monoclinic BaSi2Zn2 in No. 15 by ML-r2SCAN meta-GGA → interband ε2 (1.25 eV) 16.9
rhombohedral Pd3Mg2Al2 in No. 166 by ML-r2SCAN meta-GGA → interband ε2 (1.25 eV) 26.1
orthorhombic SrPdAu3 in No. 63 by ML-r2SCAN meta-GGA → interband ε2 (1.25 eV) 22.3
Y4Co2Cu in P2/m by ML-r2SCAN meta-GGA → interband ε2 (1.25 eV) 27.2
Fe3MoAu12 in P4/mmm by ML-r2SCAN meta-GGA → interband ε2 (1.25 eV) 35.8
V7B4Ir33Rh7 in Cmmm by ML-r2SCAN meta-GGA → interband ε2 (1.25 eV) 62
orthorhombic LaZnN2 in No. 62 by ML-r²SCAN+rVV10 → interband ε2 (1.25 eV) 5.41
orthorhombic V2CoOs3 in No. 65 by ML-r2SCAN meta-GGA → interband ε2 (1.25 eV) 48.8
tetragonal LuCrAs2 in No. 129 by ML-r2SCAN meta-GGA → interband ε2 (1.25 eV) 15.8
tetragonal Y2BiCuO6 in No. 139 by ML-r2SCAN meta-GGA → interband ε2 (1.25 eV) 3.40
rhombohedral Cr6NiPd2Se12 in No. 166 by ML-r2SCAN meta-GGA → interband ε2 (1.25 eV) 9.8
tetragonal Sc3Al2Zn in No. 123 by ML-r2SCAN meta-GGA → interband ε2 (1.25 eV) 27.8